Estimates, from a fitted model

For each compound: ML-estimated band gap [eV]; ML-estimated melting point [K]; ML-estimated ΔH_f [eV/atom]; ML-estimated thermal conductivity κ [W/(cm K)]
CI0.95Br0.05N 5.15 420 0.56 0.033
Pb1.96Mn0.04WO5 3.64 1197 -1.7 0.012
Sr2Ge0.9Sn0.1 0.88 1460 -0.60 0.0076
HfS1.78Te0.22 1.09 1730 -1.7 0.035
Lu2GeSnS6 2.04 1348 -1.3 0.010
TbNaO2 5.56 2174 -3.1 0.046
MgI1.5Br0.5 5.09 893 -1.4 0.012
NaScSnS4 2.06 1174 -1.3 0.016
La2.9Yb0.1BO6 5.09 2212 -3.6 0.025
monoclinic Ba5B3HO9 (Cm) 5.13 1507 -2.9 0.017
Rb2GeS2 2.73 914 -1.0 0.009
Mg1.6Co0.4IrO4 0.76 1648 -1.9 0.046
BrHg2N (Pna21) 2.04 712 -0.02 0.010
K2SrSe2 3.21 1328 -1.7 0.024
AgBi2Se3Br 0.72 869 -0.39 0.0037
Cu0.5Ag0.5CSNI0.01 3.75 648 0.21 0.012
CsTb8.2La0.8Cd4Se18 1.89 1614 -1.7 0.011
Fe1.99Mn0.01O3 2.15 1767 -1.7 0.11
Li3Yb2B3O9 4.02 1610 -3.0 0.047
K0.56Rb6.44NbAs4 1.22 969 -0.58 0.0061
Cu3Nb0.97Sb0.03Se4 2.18 1339 -0.56 0.033
SrBa(SiO3)2 6.53 1804 -3.4 0.016
Al0.8In0.2P 2.41 1943 -0.69 0.17
orthorhombic SrY2CoO5 (Immm) 2.26 2159 -3.1 0.022
Ca2C2.7225N0.3025 1.97 1551 -0.32 0.047
Cs3PrSb2 1.10 1066 -0.77 0.0056
K2In3Ag0.8Tl0.2Se6 (C2/c) 1.78 996 -0.8 0.0062
tetragonal SrEu2Sb2S4F4 (I4/mmm) 1.75 1228 -2.4 0.013
SrNd2Se6Pd2 1.03 1489 -1.5 0.009
TlTbSe0.06Te1.94 (R-3m) 0.93 1461 -1.2 0.008
Pb4Br6S 2.76 723 -0.9 0.0038
Ga6Cd3In2Se15 2.29 1228 -0.73 0.015